- MgNbN2 (P4/mmm): ML-r2SCAN meta-GGA Debye velocity 6.22 km s⁻¹
- MnPd₅Au₆ (P6̄2m): ML-r2SCAN meta-GGA imaginary part of the interband dielectric function at 0.75 eV 30.4
- Mn₃O₂(BiO₃) (Pbam): ML-r2SCAN+U predicted rate of change of the minimum vertical gap with the natural logarithm of volume 2.10 eV
- SbSe (Fm3̄m): ML-r2SCAN+rVV10 vib. free energy (100 K) 7.3 meV/atom
- Si(TeO3)2 (P21/c): ML-r2SCAN meta-GGA vib. free energy (100 K) 77.2 meV/atom
- RbZnBSb₂ (C2/m): ML-r2SCAN+SOC spin-splitting parameter α of the conduction band 0.0000 eV Å
- KBa2PuO6 (P-1): ML-r2SCAN+U valence band DOS mass 7.4 mₑ
- Ba₂(InF₄)F₃ (P2₁3): ML-r2SCAN+rVV10 average volume per atom 15.5 Å^3/atom
- YScGeO5 (C2/c): ML-r2SCAN meta-GGA rate of change of the band gap with pressure 27 meV/GPa
- SrBe₂Zn₃Cr₂N₈ (Pmn2₁): ML-r2SCAN meta-GGA maximum longitudinal piezoelectric stress coefficient 0.62 C/m2
- Sr6Sc7O16F (I-42d): ML-r2SCAN meta-GGA elastic modulus c66 65.8 GPa
- V₂GeS₃ (Imm2): ML-r2SCAN meta-GGA (remark: probably metallic, and in good metals electrons carry most of the heat) minimum lattice thermal conductivity 0.99 W/(m K)
- Zn₆Cu₂Y (C2/m): ML-r2SCAN meta-GGA absorption cross section per particle volume (C_abs/V) for a small sphere immersed in water, 400 to 700 nm 15.6 μm²/μm³
- Sr₄H₃Ge (Pmm2): ML-r2SCAN meta-GGA density of states at the Fermi energy 0.307 per eV per atom
- SrMgCuF6 (Pc): ML-r2SCAN meta-GGA magnetization M 0.084 μB per atom
- Cu₂Ni(NH₃)₂(ZrN)₆ (P3̄m1): ML-r2SCAN+rVV10 shifted to the HSE06 gap real part of the refractive index at 589 nm with the electric field perpendicular to c 3.28